Machine-learning estimates, not calculations

C2/m NiPS₃ (001) with a R3̄m Pt₂Te₃ (0001) overlayer by estimated r2SCAN+rVV10 (remark: this method failed a lab check: work of separation) => work of separation per unit area 0.31 J/m²
Cmcm ZrSi2(010) on Pnma NiSi(111) by estimated r2SCAN+rVV10 => work of separation per unit area 3.56 J/m²
Pm3̄m ZrRu (100) with a Pm3̄m Cu₃Au (100) overlayer by estimated r2SCAN+rVV10 => work of separation per unit area 3.73 J/m²
Cmcm ScGe (010) with a Cmcm YSi (111) overlayer by estimated r2SCAN+rVV10 => work of separation per unit area 1.66 J/m²
I4/mcm TlInSe₂ (100) with an I222 Ag₂BaSnS₄ (100) overlayer by estimated r2SCAN+rVV10 => work of separation per unit area 0.71 J/m²
P6₃/mmc Mg (0001) with a Fm3̄m ScSb (100) overlayer by estimated r2SCAN+rVV10 => work of separation per unit area 1.04 J/m²
C2/c Ta6S(001) on P63/mmc Nb4AlC3(0001) by estimated r2SCAN+rVV10 => work of separation per unit area 4.19 J/m²
Pm3̄m MgPd (110) with a P4₂/mnm IrO₂ (101) overlayer by estimated r2SCAN+rVV10 => work of separation per unit area 2.81 J/m²
I4̄ ZnAl₂Se₄ (100) with a Fd3̄m Si (100) overlayer by estimated r2SCAN+rVV10 => work of separation per unit area 1.15 J/m²
Pbam PbZrO3(011) on I41/amd YPO4(100) by estimated r2SCAN+rVV10 => work of separation per unit area 0.88 J/m²
Pm-3m LaMg(100) on I4/mmm Mn2Au(110) by estimated r2SCAN+rVV10 => work of separation per unit area 2.19 J/m²
I4̄2m Cu₂ZnGeSe₄ (001) with a Fd3̄m LaRh₂ (100) overlayer by estimated r2SCAN+rVV10 (remark: this method failed a lab check: work of separation) => work of separation per unit area 2.18 J/m²